ML estimates for real and hypothetical materials (not calculations):

ML-r²SCAN run on Ti6AuIn (C2) finished: shear modulus G = 59 GPa